Calculated results with some random noise added

approximate HSE06 gives the S-on-N substitution adjacent to substitutional B on the Ga site in wurtzite GaN a complex binding energy for total charge +1 of 0.5 eV.
approximate HSE06 gives a complex of a S atom occupying an O site and a H atom at an interstitial site in monoclinic HfO2 (remark: a level of S_O–H_i may be missing) a binding energy evaluated at mid-gap of -0.1 eV.
approximate HSE06 predicts that substitutional B on the C sublattice paired with interstitial F in 4H-SiC has a charge-neutral pair binding energy of 3.04 eV.
approximate HSE06 predicts that Be on the B site beside Be in place of one B atom in cubic BN (remark: a level of Be_B–Be_B(0) may be missing) has a fixed-charge binding energy (q = 0) of 0.6 eV.
approximate HSE06 gives a H_i interstitial beside P in place of one Si atom in zircon (ZrSiO4) a complex binding energy for total charge -2 of 0.1 eV.
approximate HSE06 predicts that Se at a site normally held by Si immediately neighbouring As occupying one Si site in diamond cubic Si [Fd-3m] has a stabilization energy of the pair in As_Si(+1) + Se_Si(0) + e⁻ → As_Si–Se_Si(0) of 0.7 eV.
approximate HSE06 gives a nearest-neighbor pair of Sr in place of one Zr atom and an Al_Zr substitution in monoclinic ZrO2 [P21/c] (remark: the host may rearrange around Al_Zr–Sr_Zr(0); the host may rearrange around Sr_Zr(0)) a binding energy for all-neutral constituents of 1.09 eV.
approximate HSE06 gives the Mg_Ga-V_P complex in zinc-blende GaP (remark: v_P can rearrange into a lower defect) a binding energy (positive if they attract) (between neutral defects) of 2.69 eV.
approximate HSE06 gives a complex of N in place of one O atom and substitutional Y on the Zr sublattice in Hf0.5Zr0.5O2 in hafnia's polar orthorhombic form, with Hf and Zr in alternate (001) planes a binding energy (positive if they attract) (Fermi level at the conduction band's bottom) of -0.75 eV.
approximate HSE06 gives the Ca_Ga-Zn_Ga complex in β-Ga2O3 (remark: the host may rearrange around Ca_Ga–Zn_Ga(+1)) a Fermi-level-dependent binding energy at the host's own trapped hole's level of -0.08 eV.
approximate HSE06 gives the La_Al-Zr_Al complex in alpha-Al2O3 [R-3c] a binding energy, neutral complex from neutral partners of 0.16 eV.
approximate HSE06 gives Al on Ti's site next to F on O's site in anatase TiO2 [I41/amd] a complex binding energy for total charge 0 of 0.25 eV.